ML estimates for possibly hypothetical materials.

[ML-r²SCAN] cubic actinium lead carbide Ac3PbC (space group Pm-3m, cubic), (Pb_C + C_Pb) defect complex, charge: 0: total energy change on exchanging the positions of two nearby atoms = 4.03 eV
[ML-r²SCAN] orthorhombic ordered Ta0.5Nb0.5P (space group Imm2, orthorhombic), (Nb_P + P_Nb) defect complex, charge: 0: total energy change on exchanging the positions of two nearby atoms = 5.91 eV